Machine-learning estimates, not calculations

formula; method; interface separation energy [J m-2]
Zr5Si3(10-10) [P63/mcm] on a VIr3(100) [Pm-3m] substrate; ML-r²SCAN+rVV10; 5.72